Calculated results with some random noise added

formula, symmetry, case, method, result
InGaZnO4 (indium gallium zinc oxide), #10, "zinc-site magnesium paired with interstitial oxygen (Mg_Zn–O_i), alloy in an ordered configuration", approximate HSE06 hybrid DFT, trap depth E_c − E_t (0/2−) 0.87 eV
monoclinic gallium sesquioxide, -, oxygen-site carbon paired with gallium-site zinc (C_O–Zn_Ga), approximate HSE06 hybrid DFT, trap depth E_c − E_t (3+/0) 1.85 eV